Calculated results with some random noise added

Q: What does approximate DFT-HSE06 give for Sr on Hf's site next to Ti on Hf's site in monoclinic HfO2 [P21/c] (remark: the host may rearrange around Sr_Hf–Ti_Hf(+1); a lower state of Sr_Hf–Ti_Hf(+1) may be missing; the host may rearrange around Sr_Hf–Ti_Hf(0))?
A: The charge-state transition level (1+/0) referenced to the VBM is 0.28 eV.

Task: estimate the approximate DFT-HSE06 result for a Ge–F defect pair (Ge_{Y}–F_{O}) in cubic Y2O3 [Ia-3].
Answer: binding energy Eb (positive = bound) for Fermi energy at mid-gap 0.51 eV

Q: What does approximate DFT-HSE06 give for interstitial Mn (Mn_{i}) diffusion in ordered crystalline InGaZnO4 (q=+2, unpaired electrons: 5) (remark: In r2SCAN a form with the displaced host atom further from the guest, or the host further rearranged, lies up to 0.4 eV below the lowest compact form)?
A: The ΔEm ([0 1 0] direction) is 0.47 eV.

Task: estimate the approximate DFT-HSE06 result for a F–B defect pair (F_{N}–B_{Ga}) in wurtzite GaN [P6_3mc].
Answer: binding energy Eb (positive = bound) for B_{Ga}^{0} + F_{N}^{2+} ⇌ (B_{Ga}-F_{N})^{2+} 0.94 eV

Q: What does approximate DFT-HSE06 give for C on N's site next to Si on B's site in h-BN [P63/mmc] (remark: C_N–Si_B(-2) may not be converged)?
A: The charge-state transition level (0/2-) referenced to the VBM is 4.27 eV.

Q: What does approximate DFT-HSE06 give for a Zr–N defect pair (Zr_{Al}–N_{O}) in alpha-Al2O3 [R-3c]?
A: The charge-state transition level (0/1-) referenced to the VBM is 6.88 eV.

Task: estimate the approximate DFT-HSE06 result for a H–B defect pair (H_{i}–B_{Si}) in quartz (SiO2) [P3_221].
Answer: charge-state transition level (1+/0) referenced to the VBM -0.22 eV

Task: estimate the approximate DFT-HSE06 result for diffusion of Si-site Bi via Si vacancies in diamond-cubic Si (q=-1, unpaired electrons: 2) (remark: If the spin changes on the way, to 0 unpaired electrons, the barrier in r2SCAN could be as low as 1.65 eV; If the spin changes on the way, to 0 unpaired electrons, the barrier in HSE06 could be as low as 1.52 eV).
Answer: 3D migration barrier 2.26 eV